amorphous Fe64W13Zr9B14 by ML-DFT (r2SCAN) (remark: a learned potential made the glass; the modulus is about 15% above a fully relaxed glass's) → elastic modulus (E) 154 GPa
amorphous Ta60Hf18Zr16Si6 oxide by ML-r2SCAN+rVV10 (remark: a learned potential made the glass) → elastic modulus (E) 103 GPa
amorphous Fe50Zr46Sc4 by ML-DFT (r2SCAN) (remark: a learned potential made the glass; the modulus is about 15% above a fully relaxed glass's) → elastic modulus (E) 81 GPa
amorphous Ti46Ta37Co17 by ML-DFT (r2SCAN) (remark: a learned potential made the glass; the modulus is about 15% above a fully relaxed glass's) → elastic modulus (E) 107 GPa
amorphous 48.4In2O3·43.8SnO2·7.8Ga2O3 by ML-r2SCAN+rVV10 (remark: a learned potential made the glass) → elastic modulus (E) 114 GPa
amorphous 45HfO2·32SiO2·23MgO by ML-r2SCAN+rVV10 (remark: a learned potential made the glass) → elastic modulus (E) 116 GPa
amorphous In63Zn25W12 oxide by ML-r2SCAN+rVV10 (remark: a learned potential made the glass) → elastic modulus (E) 96 GPa
melt-quenched amorphous Al0.69Si0.23La0.08OxNy (N/(N+O) = 0.22) by ML-r2SCAN+rVV10 (remark: a learned potential made the glass) → elastic modulus (E) 145 GPa